Learned estimates of DFT results for real and hypothetical materials (not simulated directly):

When Ag3 K1 Mn4 S4 (P1̄) is calculated with ML-r2SCAN+rVV10 and r2SCAN, the hole Frohlich coupling is 2.0. We ran ML-r2SCAN+rVV10 and r2SCAN on Br1 K1 (Fm3̄m) and found that its hole Frohlich coupling is 7. When Mn4 S5 Zn1 (I4̄m2) is calculated with ML-r²SCAN, the hole Frohlich coupling is 1.6. We ran ML-r2SCAN+rVV10 and r2SCAN on Ca1 Se1 Sr1 Te1 (I4/mcm) and found that its hole Frohlich coupling is 1.7. When Zn3Al2S6 (C2) is calculated with ML-r²SCAN, the hole Frohlich coupling is 1.6. We ran ML-r2SCAN+rVV10 and r2SCAN on Al8 Ba12 Ga4 Pt3 Se36 (P3̄) and found that its hole Frohlich coupling is 3. When Cu1 Na1 O2 (C2/m) is calculated with ML-r²SCAN, the hole Frohlich coupling is 2.3. We ran ML-r2SCAN+rVV10 and r2SCAN on Cd3 In4 S14 Si2 Zn1 (P1) and found that its hole Frohlich coupling is 2.1. We ran ML-r²SCAN on Cs5 O5 Ta1 (C2/c) and found that its hole Frohlich coupling is 12. We ran ML-r2SCAN+rVV10 and r2SCAN on Ba1 Cl1 F1 (P4/nmm) and found that its hole Frohlich coupling is 8. When Ba1 Be1 O4 Si1 (Cm) is calculated with ML-r²SCAN, the hole Frohlich coupling is 8. We ran ML-r²SCAN on B1 O20 P5 Sr6 (I4̄c2) and found that its hole Frohlich coupling is 19.